compound  symmetry  case  method  remark  result
SnZnRb$_{2}$S$_{4}$  I$\bar{4}$2m  Ba substituting for Rb (BaRb)  ML-HSE06  further charges may be stable  donor level (1+/0) above E$_{v}$ 3.00 eV
amorphous Si34Ta33Y33 oxide  -  -  ML-r2SCAN  a learned potential made the glass  zero-frequency dielectric constant 12.6
Zn0.8125Mg0.1875Se/GaAs on GaAs(001)  -  -  ML-HSE06 + SOC  this method failed a lab check  valence band offset E$_{v}$(Zn$_{0.8125}$Mg$_{0.1875}$Se) − E$_{v}$(GaAs) -1.06 eV
Th$_{3}$Ca$_{3}$Na$_{4}$K$_{2}$F$_{24}$  P2/m  -  ML-r2SCAN  -  electronic dielectric constant 2.17
Sn(110) (I4$_{1}$/amd) deposited on GaAs(110) (F$\bar{4}$3m)  -  -  ML-r²SCAN+rVV10  this method failed a lab check  W$_{sep}$ 0.89 J/m²
PtBi$_{2}$ in contact with AlP(110)  -  -  ML-r2SCAN  -  specific interfacial energy 0.94 J/m²
Zr  P63/mmc  dilute Sn solute  ML-r2SCAN  -  enthalpy of dissolution of the solute from its elemental form -1.29 eV
CuNi  Cmcm  (111)-oriented surface  ML-RPBE  -  ΔE_NH$_{2}$* (RPBE) 0.05 eV